Estimates, from a fitted model

For each compound: ML-estimated Hill shear modulus [GPa]; ML-estimated modulus of elasticity [GPa]
SrAs₄Rh₂O₁₄ [P1̄], 39.7 99
Ba₂YZn₅, 18.3 47.7
Pt₂OF₂, 32.3 84
Ga₂C, 76 183
Co₀.₉₄Rh₀.₀₆, 80 212
Nb₆PSb₃O₂₅, 60 159
Cs₄Be₃Ag₆Pd₂F₂₄, 11.8 31.5
GaRhCl6, 12.8 32.7
RbNb₃Cd₂O₁₀, 48.5 130
Y3LuB7, 133 310
Tl₃Ru, 29.1 76
Sr(NH₃)₂Cl₂ [Pnma], 13.3 33.1
AlNi4Bi, 49.5 135
Re3B3W7, 177 445
NiCCl2, 13.5 34.3
CdSbF₇, 17.4 42.5
NiFe₂S₄, 38.7 99
Cd2SeBr2 [I4/mmm], 11.1 29.8
Er₂O₇Zr₂, 93 234
Ni(PF₆)₂, 13.8 33.4
Cr₃GaSb₇, 42.3 105
ZnGeSe₂, 19.5 49.2
Cr₂ErAu₂, 41.5 113
ZnN2 [Pa-3], 41.9 112
Dy₂BaGa₂O₇, 69 177
Sr₃ZrMnCd₆Mo, 25.1 64
RbAg₂Br₃, 5.9 15.7
Nb₂Te₅, 25.1 64
Ir0.35Cr0.65O2, 100 263
Tb₂Rh₂N₃, 75 191
RhTiNi2Sb2, 54 143
Zr₂N₂O, 100 258